Neural-network predictions for real and hypothetical materials.

| Formula | Symmetry | Method | mh [m_e] |
|---|---|---|---|
| Br6 Ca1 Cs2 Ge1 | #225 | ML-r2SCAN+rVV10 | 1.22 |
| Br6 Cl6 Na3 Nd1 Pa2 | #2 | ML-r2SCAN+rVV10 | 17.5 |
| Ca1 Cr2 F9 Sr1 | #4 | ML-r2SCAN+U | 37 |
| CoH20C19N2O6 | #73 | ML-r2SCAN+rVV10 | 16.5 |